Estimated by a model fitted to DFT

{"formula": "h-BN", "case": "Cd–I defect pair (Cd_B–I_N)", "xc": "estimated HSE06 hybrid DFT", "E_bind (Cd_B⁻¹ + I_N⁰ ⇌ (Cd_B-I_N)⁻¹, positive if bound) [eV]": 1.16}
{"formula": "2H-WS2", "sg": "P63/mmc", "case": "C–Hf defect pair (C_S–Hf_W)", "xc": "ML-predicted HSE06 hybrid DFT", "E_bind (neutral defects, positive if bound) [eV]": 0.51}
{"formula": "CdTe", "case": "Al–Li defect pair (Al_Cd–Li_Cd)", "xc": "estimated HSE06 hybrid DFT", "E_bind (Al_Cd⁺¹ + Li_Cd⁻¹ ⇌ (Al_Cd-Li_Cd)⁰, positive if bound) [eV]": 0.33}
{"formula": "InGaZnO4", "sg": "P2/m", "case": "B on In's site next to Mg on Zn's site, an ordered alloy", "xc": "ML-predicted HSE06 hybrid DFT", "E_bind (neutral defects, positive if bound) [eV]": 0.12}
{"formula": "ZnSe", "case": "Ca–Li defect pair (Ca_Zn–Li_Zn)", "xc": "surrogate HSE06 hybrid DFT", "E_bind (Ca_Zn⁰ + Li_Zn⁻¹ + h⁺ ⇌ (Ca_Zn-Li_Zn)⁰, positive if bound) [eV]": 0.11}
{"formula": "wurtzite BeO", "case": "vacancy-assisted diffusion of substitutional C on O sites, q=0", "xc": "surrogate HSE06 hybrid DFT", "migration barrier [eV]": 4.3}
{"formula": "4H-SiC", "case": "S_i diffusion, q=+1", "xc": "ML-r2SCAN meta-GGA", "migration barrier [eV]": 1.85}
{"formula": "α-Al2O3", "case": "P–Fe defect pair (P_Al–Fe_i)", "xc": "estimated HSE06 hybrid DFT", "E_bind (P_Al⁺² + Fe_i⁺² ⇌ (P_Al-Fe_i)⁺⁴, positive if bound) [eV]": -1.25}
{"formula": "monoclinic HfO2", "sg": "P21/c", "case": "Li on Hf's site next to Li on Hf's site", "xc": "surrogate HSE06 hybrid DFT", "E_bind (Fermi energy at the conduction band edge, positive if bound) [eV]": -1.58}
{"formula": "GaN", "case": "B–Cl defect pair (B_Ga–Cl_N)", "xc": "ML-estimated HSE06 hybrid DFT", "E_bind (B_Ga⁰ + Cl_N⁰ ⇌ (B_Ga-Cl_N)⁰, positive if bound) [eV]": 1.26}
{"formula": "monoclinic ZrO2", "case": "Ti–W defect pair (Ti_Zr–W_Zr)", "xc": "ML-HSE06 hybrid DFT", "E_bind (Ti_Zr⁰ + W_Zr⁺¹ ⇌ (Ti_Zr-W_Zr)⁺¹, positive if bound) [eV]": 0.14}
{"formula": "beta-Ga2O3", "sg": "C2/m", "case": "C–Sr defect pair (C_O–Sr_Ga)", "xc": "ML-HSE06 hybrid DFT", "E_bind (C_O⁺² + Sr_Ga⁻¹ ⇌ (C_O-Sr_Ga)⁺¹, positive if bound) [eV]": 1.28}